Surrogate-model predictions

## film of TaC(100) (Fm-3m) on ScNiBi(110) (F-43m)
surrogate r²SCAN+rVV10 results
remark: this method failed a lab check: work of separation
work of separation: 1.63 J/m²